Note: every value here is a machine-learned estimate of the named method's result; none was calculated or measured. Some random noise has been added.

The ML-r2SCAN value of the relaxed adhesion energy (work per area to split the interface, minimized over which surface keeps the impurity) for TiN(001) deposited over 7.2e14 atoms/cm² of F on ε-TaN-type TaN(10-11) (remark: not checked against measurements) is 0.8 J/m2.
Applied to the Y(0001)/MgO(001) (rock salt structure) boundary decorated with N at 3/4 monolayer coverage (remark: not checked against measurements), ML-r2SCAN gives the relaxed film-substrate work of separation as about 0.5 J/m².
Modelling the Sn(100)/rhombohedral trifluoride-type AlF3(11-20) interface after the addition of 4.8 N atoms per square nanometre (remark: not checked against measurements) with ML-r2SCAN, one finds that the work of adhesion (energy per area to part the interface into relaxed surfaces, leaving the impurity where the energy is lower) is 0.30 J/m².
In the case of the NiAl(110)/α-MoB-type WB(110) interface with Cr impurities at 4.5e14 cm⁻² (remark: not checked against measurements), the relaxed work of separation from ML-r2SCAN is 3.2 J/m2.
The ML-r2SCAN+rVV10 data give the work of adhesion (energy per area to part the interface into relaxed surfaces, leaving the impurity where the energy is lower) for the Sr(001)/Ti-ended aluminium diboride-type TiB2(0001) junction incorporating O at a dose of 2.7e14 cm^-2 (remark: this method has passed no lab check, and failed one on pairs that react) as about 1.70 J/m².
We consider the Cu(111)/RuO2(110) (rutile structure) interface after the addition of 2.6 atoms of O per square nanometre (remark: not checked against measurements), for which the ML-r2SCAN impurity-modified work of separation is 1.2 J/m2.
This section concerns Tl(0001) in contact with TiC(001) (rock salt structure) across an interface containing 12.7 Cl atoms per square nanometre (remark: not checked against measurements), whose relaxed separation work in ML-r2SCAN is 0.19 J/m2.
